ML-PBEsol gives InGa2As3 (space group Pmmm) a phonon-limited resistivity at 300 K of 32 μΩ cm.
ML-r2SCAN+D3 predicts that amorphous As33Ge13Se39Te15 (remark: a learned potential made the glass) has an estimated gap without tail states of 1.4 eV.
ML-r2SCAN predicts that F8NpSn2 (space group C2/m, no. 12) has an electronic permittivity by r2SCAN of 3.1.
ML-r2SCAN gives Al2CaO4 (space group Imma, no. 74) an energy of formation of -3.3 eV/atom.
ML-HSE06 gives AuCo2CuPd4 (space group P4mm, no. 99) an estimated band gap of 0.0 eV.
ML-r2SCAN predicts that Ca4Ga2O (space group I4/mmm) has a plasma frequency of 2.7 eV.
ML-HSE06 gives AgB3Ba13N8 (space group I-4m2, no. 119) an estimated band gap of 0.0 eV.
ML-r2SCAN predicts that the (10-14) surface of BiLiO3 (space group R-3c) (from the bulk band edges) has an ionization energy of 7.8 eV.